Estimates, from a fitted model

Just to confirm, the room-temperature ML-estimated bandgap of Li0.84Zn0.5Ge1.16Ga0.5N3 is 2.96 eV.
Just to confirm, the room-temperature ML-estimated bandgap of Ba0.2Sr0.8Te11O20 is 3.86 eV.
Just to confirm, the room-temperature ML-estimated bandgap of K2Si2Pt is 0.78 eV.
Just to confirm, the room-temperature ML-estimated bandgap of EuHg0.1Zn0.9SnS4 (space group Ama2) is 2.70 eV.
Just to confirm, the room-temperature ML-estimated bandgap of Ba2AlTiSi2S6.3O2.7F is 1.64 eV.
Just to confirm, the room-temperature ML-estimated bandgap of CoBiRbTe2Se is 0.32 eV.
Just to confirm, the room-temperature ML-estimated bandgap of Cs3CCl is 2.73 eV.
Just to confirm, the room-temperature ML-estimated bandgap of CaS2 (space group C2/c) is 2.57 eV.
Just to confirm, the room-temperature ML-estimated bandgap of Nd0.97Ce0.03CoO2.968 is 1.74 eV.
Just to confirm, the room-temperature ML-estimated bandgap of Tb3AsS5Br2 is 3.37 eV.
Just to confirm, the room-temperature ML-estimated bandgap of RbSiHS3 is 5.15 eV.
Just to confirm, the room-temperature ML-estimated bandgap of Ta0.3Hf0.5N0.5O1.7 is 2.94 eV.